# Values estimated by a neural network for possibly hypothetical materials

Within ML-r2SCAN, Mg3Fe/a-ZrO2 (remark: a learned potential made the glass; this method failed a lab check) is found to have a Φm,eff of 3.50 eV.
crystalline MoScN2/a-ZrO2, interfacial oxygen 2 nm⁻² was studied in ML-r2SCAN (remark: a learned potential made the glass; this method failed a lab check), where its Φm,eff equals 4.47 eV.
Within ML-r2SCAN, crystalline Nb3Au on amorphous HfO2 (remark: a learned potential made the glass; this method failed a lab check) is found to have a Φm,eff of 3.85 eV.
PtTa/a-ZrO2, interfacial oxygen 7 nm⁻² was studied in ML-r2SCAN (remark: a learned potential made the glass; this method failed a lab check), where its Φm,eff equals 4.52 eV.
Within ML-r2SCAN, Fe3Ir/a-HfSiO4 (remark: a learned potential made the glass; this method failed a lab check) is found to have a Φm,eff of 4.58 eV.
Within ML-r2SCAN, SbSi on amorphous Al2O3 (remark: a learned potential made the glass; this method failed a lab check) is found to have a Φm,eff of 4.35 eV.
Ga/a-Al2O3, interfacial oxygen 4.5 nm⁻² was studied in ML-r2SCAN (remark: a learned potential made the glass; this method failed a lab check), where its Φm,eff equals 4.61 eV.
Within ML-r2SCAN, crystalline MgNb on amorphous HfO2 with 7 O/nm² between them (remark: a learned potential made the glass; this method failed a lab check) is found to have a Φm,eff of 3.41 eV.
Within ML-r2SCAN, Ti3Hf on amorphous ZrO2 (remark: a learned potential made the glass; this method failed a lab check) is found to have a Φm,eff of 3.72 eV.
Within ML-r2SCAN, Zr3Mo/a-ZrO2 (remark: a learned potential made the glass; this method failed a lab check) is found to have a Φm,eff of 3.72 eV.
Within ML-r2SCAN, largely disordered AlLu on amorphous HfSiO4 with 7 O/nm² between them (remark: a learned potential made the glass; this method failed a lab check) is found to have a Φm,eff of 3.55 eV.
Within ML-r2SCAN, AuMo/a-HfO2, interfacial oxygen 7 nm⁻² (remark: a learned potential made the glass; this method failed a lab check) is found to have a Φm,eff of 5.20 eV.